Learned estimates of DFT results for materials that may not exist:

Calculations on Cd5BiSb2 in Immm with ML-r2SCAN+rVV10 yield an absorption cross section per unit volume of a small sphere in water from 700 to 1350 nm of 4.1 μm²/μm³.
Calculations on AsInZr₃ in Cmcm with ML-r2SCAN yield an absorption cross section per unit volume of a small sphere in water from 700 to 1350 nm of 5.6 μm²/μm³.
With ML-r2SCAN, we obtain for V4Nb3Mn4 in C2/m an absorption cross section per unit volume of a small sphere in water from 700 to 1350 nm of 3.8 μm²/μm³.
Calculations on Ag₃In₂Y in P-3m1 with ML-r2SCAN yield an absorption cross section per unit volume of a small sphere in water from 700 to 1350 nm of 4.3 μm²/μm³.
Calculations on Ag₄Ca₂Ge₃Sn in P-4m2 with ML-r2SCAN yield an absorption cross section per unit volume of a small sphere in water from 700 to 1350 nm of 5.1 μm²/μm³.
Calculations on Ba₂CuPt₄Sb₃ in P4mm with ML-r2SCAN yield an absorption cross section per unit volume of a small sphere in water from 700 to 1350 nm of 8.2 μm²/μm³.
Calculations on Ni₄PSc₅ in Immm with ML-r2SCAN yield an absorption cross section per unit volume of a small sphere in water from 700 to 1350 nm of 8.6 μm²/μm³.
Calculations on FeGe₃Pd₈Pt₃Sn₅ in R3m with ML-r2SCAN yield an absorption cross section per unit volume of a small sphere in water from 700 to 1350 nm of 4.9 μm²/μm³.